Formula & Space group & Theory & Electron effective mass m* [m_0] \\
\hline
Sr21Ce2ThSb15P3 & C2/m & ML-r²SCAN+rVV10 & 6.4 \\
orthorhombic F5 Fr2 Y1 & #62 & ML-DFT-r2SCAN & 0.44 \\
AlCrH8C6N6 & P3 & ML-HSE06 with spin-orbit coupling where it matters, over all directions & 7.4 \\
tetragonal Ga1 Ho1 Na2 O4 & #82 & ML-DFT-r2SCAN & 0.42 \\
monoclinic Au1 Ca1 Ga1 O4 & #14 & ML-DFT-r2SCAN & 1.40 \\
cubic Ru1 Si1 & #198 & ML-DFT-r2SCAN & 2.10 \\
K2TeBr2Cl4 & I4/m & ML-r²SCAN+rVV10 & 0.65 \\
tetragonal F8 Rb1 Re1 & #129 & ML-DFT-r2SCAN & 15.8 \\